These calculated values have been blurred a little, so none is exact

approximate HSE06 gives one Y atom in place of a host Al atom and the Hf_Al substitutional defect on neighbouring sites in α-Al2O3 (space group R-3c) (remark: some electrons of Hf_Al–Y_Al(-2) may be the host's own; some electrons of Hf_Al(-2) may be the host's own) an energy gain upon Hf_Al(-2) + Y_Al(0) → Hf_Al–Y_Al(-2) of 1.66 eV. approximate HSE06 gives B substituting for N with the V_N defect as its nearest neighbour in h-BN (space group P63/mmc) a binding energy (positive if they attract) (between neutral defects) of 1.89 eV.